glassy B<sub>0.64</sub>C<sub>0.36</sub> (mass density 2.414 g cm⁻³)
functional: ML-r2SCAN+rVV10
remark: a learned potential made the glass
E: 334 GPa